Surrogate-model predictions for possibly hypothetical materials (not first-principles results):

At the ML-DFT (r2SCAN) level, amorphous Al0.38Ga0.36Ta0.26Ox (remark: a learned potential made the glass) shows a dielectric constant κ (static) of 11.4. At the ML-DFT (r2SCAN) level, amorphous Ge0.53Y0.39Ta0.08Ox (remark: a learned potential made the glass) shows a dielectric constant κ (static) of 12.8.